Values estimated by a neural network:

AuCr<sub>2</sub>Hf<sub>3</sub> (P4/mmm, tetragonal) / ML-r2SCAN / ε′(633 nm) 4.3
Ga<sub>3</sub>OsSr<sub>2</sub> (Cm, monoclinic) / ML-r2SCAN / ε′(633 nm) 0.7